Machine-learning estimates (not calculations)

Crystal; Space group; System; Theory; Result
La2Au3Zn5; Ibam; -; ML-DFT (r2SCAN); absorption cross section per unit volume of a small sphere in water from 400 to 700 nm 24.2 μm²/μm³
PtPdSi; P4/nmm; -; ML-DFT (r2SCAN); rms Fermi velocity ⟨v_F²⟩^(1/2) 8.2 ×10⁵ m/s
CeS2; Pnma; -; ML-DFT (r2SCAN); CIELAB lightness 59.7
TiV2B6; Pm; -; ML-DFT (r2SCAN); solar-weighted absorptance of an optically thick sample 40.4 %
CaZn5In2; P-1; -; ML-DFT (r2SCAN); imaginary part of the dielectric constant due to interband transitions at 1 eV 47.1
K2MnHf2Se6; C2/m; -; ML-r²SCAN+rVV10 shifted to the HSE06 gap; photovoltaic efficiency limit of a 0.5 μm film from direct optical transitions 15.8 %
Sr3Mo2N6; Imm2; -; ML-r²SCAN + SOC; spin splitting of the conduction band 2.6 meV
C9H15F3O3; P63; 300 K; ML-DFT (r2SCAN); percentage contribution of four-phonon processes to the scattering of heat-carrying phonons 22.3